Neural-network predictions (not calculations)

Q: What does ML-r2SCAN meta-GGA give for SrCa3Tc8Rh (C2/m)?
A: The imaginary part of the interband dielectric function at 0.75 eV is 52.

Q: What does ML-r2SCAN meta-GGA give for Hf6Fe6Co11Ni12 (Amm2)?
A: The imaginary part of the interband dielectric function at 0.75 eV is 57.

Q: What does ML-r2SCAN meta-GGA give for Ir8Mg (No. 139)?
A: The imaginary part of the interband dielectric function at 0.75 eV is 118.

Task: estimate the ML-r2SCAN meta-GGA result for Y6PdNb5 (No. 71).
Answer: imaginary part of the interband dielectric function at 0.75 eV 54

Task: estimate the ML-r2SCAN meta-GGA result for MgGe14In (No. 123).
Answer: imaginary part of the interband dielectric function at 0.75 eV 12.0

Task: estimate the ML-r2SCAN meta-GGA result for Ca3Y8In9Ga4Co16 (No. 71).
Answer: imaginary part of the interband dielectric function at 0.75 eV 40.5

Task: estimate the ML-r2SCAN meta-GGA result for FeNiSb (No. 119).
Answer: imaginary part of the interband dielectric function at 0.75 eV 34.6

Task: estimate the ML-r2SCAN meta-GGA result for Ba2Pt3Ga4 (No. 12).
Answer: imaginary part of the interband dielectric function at 0.75 eV 44.2

Task: estimate the ML-r2SCAN meta-GGA result for FeRh2Zn2 (No. 127).
Answer: imaginary part of the interband dielectric function at 0.75 eV 30.2

Q: What does ML-r2SCAN meta-GGA give for Hf2Al3NiAg2Ir5 (No. 123)?
A: The imaginary part of the interband dielectric function at 0.75 eV is 37.4.

Q: What does ML-r2SCAN+U give for CsCr2O4 (P2/m)?
A: The imaginary part of the interband dielectric function at 0.75 eV is 1.99.

Q: What does ML-r2SCAN+rVV10 give for Ba2P3PtBi4 (No. 115)?
A: The imaginary part of the interband dielectric function at 0.75 eV is 29.1.